Estimated by a model fitted to DFT

crystal	symmetry	case	functional	remark	result
theta-Al2O3	C2/m	Cu on Al's site next to N on O's site	ML-hybrid DFT (HSE06)	-	binding energy of the complex for Fermi level at the valence band maximum (energy cost of separating the pair) 2.22 eV
4H-carborundum	-	Li–vacancy pair moving on the C sublattice, charge state +1	estimated DFT (r2SCAN)	-	migration barrier 4.52 eV
monoclinic hafnium dioxide	P2_1/c	complex of an interstitial F atom and an interstitial Na atom	ML-hybrid DFT (HSE06)	shallow levels aren't counted	(+/0) level relative to the valence band maximum 1.06 eV
β-trisilicon tetranitride	-	complex of a C dopant on a Si site and an Y dopant on a Si site	ML-estimated hybrid DFT (HSE06)	shallow levels aren't counted	(0/-) level relative to the valence band maximum 1.41 eV
monoclinic ordered Hf0.5Zr0.5O2	Pc	complex of a Ge dopant on a Zr site and a La dopant on a Hf site, long-range-ordered alloy	ML-estimated hybrid DFT (HSE06)	shallow levels aren't counted	(+/0) level relative to the valence band maximum 0.67 eV
ordered zincblende Si0.5Ge0.5	-	migration of the Mg interstitial, charge state 0	ML-estimated DFT (r2SCAN)	-	migration barrier 1.35 eV
zincblende indium(III) phosphide	-	complex of a Sb dopant on an In site and a P interstitial	ML-predicted hybrid DFT (HSE06)	shallow levels aren't counted	(2+/+) level relative to the valence band maximum 0.17 eV
2H-aluminium nitride	-	complex of a C dopant on an Al site and a Ti dopant on an Al site	estimated hybrid DFT (HSE06)	shallow levels aren't counted	(2-/3-) level relative to the valence band maximum 5.13 eV
zincblende boron monoarsenide	-	complex of a Na dopant on a B site and a P dopant on a B site	ML-predicted hybrid DFT (HSE06)	-	binding energy of the complex for neutral defects (energy cost of separating the pair) 2.43 eV
B1 magnesia	-	complex of a Cl dopant on an O site and an interstitial H atom	estimated hybrid DFT (HSE06)	-	binding energy of the complex for Fermi level at the valence band maximum (energy cost of separating the pair) -0.1 eV
wurtzite GaN	P63mc	Ta on Ga's site next to interstitial Be	ML-estimated hybrid DFT (HSE06)	-	binding energy of the complex for neutral defects (energy cost of separating the pair) 0.79 eV
BN	F-43m	Sn on B's site next to Ti on B's site	ML-estimated hybrid DFT (HSE06)	-	binding energy of the complex for Sn_B• + Ti_B• ⇌ (Sn_B–Ti_B)•• (energy cost of separating the pair) -0.65 eV
In2O3	Ia-3	Ta migration by the interstitial mechanism, bixbyite, charge +2	surrogate DFT (r2SCAN)	-	migration barrier 1.72 eV
monoclinic zirconium oxide	P2_1/c	complex of an Al dopant on a Zr site and an interstitial Ni atom	ML-estimated hybrid DFT (HSE06)	shallow levels aren't counted	(3+/2+) level relative to the valence band maximum 0.52 eV
zinc-blende GaSb	F-43m	Al on Ga's site next to interstitial vanadium (V, which isn't a vacancy)	ML-predicted hybrid DFT (HSE06)	shallow levels aren't counted	(+/0) level relative to the valence band maximum 0.63 eV
cubic yttrium(III) oxide	-	complex of a P dopant on an O site and an interstitial Li atom	surrogate hybrid DFT (HSE06)	-	binding energy of the complex for neutral defects (energy cost of separating the pair) 3.22 eV